compound; functional; areal energy density of the interface [J m-2]
NbIr on α-Ga2O3(0001); ML-r2SCAN; 0.73